compound  space group  functional  remark  result
Y2CdHg3Pt6  Cm  ML-DFT-r2SCAN  -  incompressibility 132 GPa
Mg2Al2Te5 bilayer  -  ML-r²SCAN+rVV10  this method failed a lab check  interfacial work of separation 0.227 J/m^2
GaAs/Al0.6875Ga0.3125As0.625Sb0.375 heterostructure on a (001) GaAs substrate  -  ML-HSE06 with spin–orbit coupling  this method failed a lab check  conduction band lineup (second layer measured from the first layer) 0.18 eV
R3m BaTiO3(11-20) on I-42m Zr3GeO8(101), fit 2  -  ML-r²SCAN+rVV10  this method failed a lab check  separation work 1.81 J/m^2